Output of a DFT surrogate for materials that may not exist.

Crystal	Space group	System	Method	Migration barrier [eV]
MgIn2SnO6	R3	Mg migration by the interstitial mechanism, charge: 2, path: the easiest	ML-r2SCAN on a learned potential's paths	2.29
Au5Ti3Sr	P2_1/m	gold diffusing interstitially, path: the easiest	ML-r2SCAN on a learned potential's paths	0.29
barium calcium tantalate (Ba3CaTa2O9)	P6_3/mmc	migration of the barium vacancy, ion charge: 2, path: the easiest	ML-HSE06 on a learned potential's paths	2.39
Pu2NaK3O9	P-3m1	migration of the plutonium vacancy, ion charge: 2, path: the easiest	ML-HSE06 on a learned potential's paths	2.52
cubic pyrochlore calcium pyrotantalate	-	migration of the calcium vacancy, ion charge: 2, path: the easiest	ML-HSE06 on a learned potential's paths	2.02
BaCuAs	P63/mmc	As migration by the interstitial mechanism, path: the easiest	ML-r2SCAN+rVV10 on a learned potential's paths	0.54
Sc6GdLaSe12	P2_1/m	migration of the lanthanum vacancy, ion charge: 3, path: the easiest	ML-HSE06 on a learned potential's paths	1.65
Ti4TaC5	I4/mmm	Ti migration by the interstitial mechanism, path: the easiest	ML-r2SCAN on a learned potential's paths	1.11
SrCu2GeS4	I-42m	migration of the copper vacancy, ion charge: 1, path: the easiest	ML-r2SCAN on a learned potential's paths	0.79
LiSiS2	I-42d	migration of the lithium vacancy, ion charge: 1, path: the easiest	ML-HSE06 on a learned potential's paths	0.42
InY4Ge3	Pmm2	migration of the yttrium vacancy, path: the easiest	ML-r2SCAN on a learned potential's paths	1.73
TbNaSe2	I4_1/amd	migration of the selenium vacancy, ion charge: -2, path: the easiest	ML-HSE06 on a learned potential's paths	1.52
titanium diarsenide (TiAs2)	C2/m	migration of the arsenic vacancy, path: the easiest	ML-r2SCAN on a learned potential's paths	0.55
Cr14GeN7	Pmma	migration of the chromium vacancy, path: the easiest	ML-r2SCAN on a learned potential's paths	1.62
Sn2CaSrO6	P4/mmm	migration of the oxygen vacancy, ion charge: -2, path: the easiest	ML-r2SCAN on a learned potential's paths	0.61
InCo	Pnnm	Co migration by the interstitial mechanism, path: the easiest	ML-r2SCAN on a learned potential's paths	0.66
ZrHf3O8	C2/c	migration of the zirconium vacancy, ion charge: 1, path: the easiest	ML-r2SCAN on a learned potential's paths	3.11
CdNa4P2	C2	cadmium diffusing interstitially, ion charge: 3, path: the easiest	ML-r2SCAN+rVV10 on a learned potential's paths	0.37
GaIn2Sb3	I-4m2	antimony diffusing interstitially, path: the easiest	ML-HSE06 on a learned potential's paths	0.38
NbTaLi2Se6	R3	migration of the lithium vacancy, ion charge: 1, path: the easiest	ML-HSE06 on a learned potential's paths	0.63
GaInO3	P3	oxygen diffusing interstitially, path: the easiest	ML-r2SCAN+rVV10 on a learned potential's paths	1.00
CdZn7O8	P3m1	Cd migration by the interstitial mechanism, charge: 2, path: the easiest	ML-r2SCAN on a learned potential's paths	0.39
Sn3Ga4O12	P-1	migration of the oxygen vacancy, ion charge: -2, path: the easiest	ML-HSE06 on a learned potential's paths	1.08
Zn2Al5P9	I-4m2	Zn migration by the interstitial mechanism, path: the easiest	ML-r2SCAN+rVV10 on a learned potential's paths	0.54